Estimated by a model fitted to DFT

monoclinic HfO2 (P21/c), nearest-neighbor pair of a Fe atom at an interstitial site and S replacing an O atom by estimated HSE06 (remark: shallow levels aren't counted) => depth of the +5/+4 level below the CBM 4.4 eV